{"formula": "amorphous Sc72Ge17Si8B3 oxide", "xc": "ML-r2SCAN", "remark": "a learned potential made the glass", "static dielectric constant": 15.2}
{"formula": "amorphous In55Sn33Si12 oxide", "xc": "ML-r2SCAN", "remark": "a learned potential made the glass", "static dielectric constant": 14.2}
{"formula": "non-crystalline Te₀.₄₄Se₀.₃₅Si₀.₁₅In₀.₀₆", "xc": "ML-r2SCAN", "remark": "a learned potential made the glass", "static dielectric constant": 15.4}
{"formula": "non-crystalline Ta₀.₇₂Zr₀.₁₈Ge₀.₁Ox", "xc": "ML-r2SCAN", "remark": "a learned potential made the glass", "static dielectric constant": 17.8}
{"formula": "amorphous Sb63Ti17Zr17Al3 oxide", "xc": "ML-r2SCAN", "remark": "a learned potential made the glass", "static dielectric constant": 16.7}
{"formula": "amorphous C95Co5 at 3.483 g/cm³", "xc": "ML-r2SCAN", "remark": "a learned potential made the glass", "static dielectric constant": 10.4}
{"formula": "amorphous Si57As20B19Y4 oxide", "xc": "ML-r2SCAN", "remark": "a learned potential made the glass", "static dielectric constant": 4.65}
{"formula": "amorphous Si76Ta24 oxynitride with 30% N", "xc": "ML-r2SCAN", "remark": "a learned potential made the glass", "static dielectric constant": 7.7}